Surrogate-model predictions

We ran estimated r2SCAN+rVV10 on a NaLuS₂ (10-14)/LaCuOSe (102) stack and found that its work of interfacial separation is 1 J/m2. When Os(0001) on Y2SiO5(001) (X2 oxyorthosilicate structure) is calculated with estimated r2SCAN+rVV10 (remark: this method failed a lab check: a work of adhesion's change between two substrates), the work of separation (WoS) is 1.1 J/m2. When a CoGe₂ (110)/InN (11-20) stack is calculated with estimated r2SCAN+rVV10 (remark: this method failed a lab check: work of separation), the work of interfacial separation is 2.2 J/m2. We ran estimated r2SCAN+rVV10 on the Hf (0001)–zircon-type YPO₄ (100) interface (remark: this method failed a lab check: a work of adhesion's change between two substrates) and found that its work of separation (WoS) is 1.5 J/m2. When a Ru (0001)/CaMg₂N₂ (0001) stack is calculated with estimated r2SCAN+rVV10 (remark: this method failed a lab check: work of separation), the work of interfacial separation is 1.5 J/m2. We ran estimated r2SCAN+rVV10 on a Cs₂PbCl₆ (111)/KPrS₂ (0001) stack and found that its work of interfacial separation is 0.6 J/m2. When a Ta₃Al₂C (100)/Y₂Ge₂O₇ (001) stack is calculated with estimated r2SCAN+rVV10 (remark: this method failed a lab check: work of separation), the work of interfacial separation is 2.4 J/m2. We ran estimated r2SCAN+rVV10 on the CoAl (110)–rock salt-type HfN (110) interface (remark: this method has passed no lab check, and failed one on pairs that react) and found that its work of separation (WoS) is 3.5 J/m2.